Estimated by a model fitted to DFT

## diamond, B on C's site next to interstitial Cu
surrogate HSE06 results
binding energy for all-neutral constituents: 5.08 eV

## monoclinic HfO2 in P21/c, nearest-neighbour pair of one Be atom in place of a host Hf atom and a single Nb atom replacing Hf
estimated HSE06 results
charge-conserving binding energy for Be_Hf(-2) + Nb_Hf(0) → Be_Hf–Nb_Hf(-2): 0.22 eV